Surrogate-model predictions

HfZrO4 (Pc), S occupying one O site adjacent to substitutional Be on the Zr site, an ordered alloy by ML-HSE06 => binding energy of the complex formed via Be_Zr(0) + S_O(+6) → Be_Zr–S_O(+6) 5.05 eV
hexagonal La2O3, Ca occupying one La site and C substituting for La side by side by surrogate HSE06 => binding energy associated with C_La(-5) + Ca_La(-1) → C_La–Ca_La(-6) -0.35 eV
zinc-blende GaSb, Te-on-Sb substitution in the first coordination shell of the Li_Ga substitutional defect by ML-predicted HSE06 => binding energy at E_F = the conduction band's bottom 0.81 eV
2H-WS2 (P63/mmc), F on S's site next to interstitial Ni by ML-HSE06 => binding energy (positive if they attract) (Fermi level at the conduction band's bottom) 0.54 eV
bulk 2H-MoS2, single Hf atom replacing Mo with As on the S sublattice as its nearest neighbour by surrogate HSE06 => binding energy (positive if they attract) (between neutral defects) 0.43 eV
bixbyite In2O3, nearest-neighbor pair of substitutional lithium on the indium sublattice and gallium at an indium site by ML-HSE06 => binding energy associated with Ga_In(0) + Li_In(0) → Ga_In–Li_In(0) 0.33 eV
wurtzite ZnO (P63mc), nearest-neighbour configuration of a single Zn vacancy and the Ni_i defect by surrogate HSE06 => binding energy of the pair in charge state +1 3.05 eV
diamond cubic Si, nearest-neighbor pair of a Mn interstitial and interstitial C by ML-estimated HSE06 => fixed-charge binding energy (q = 0) 2.25 eV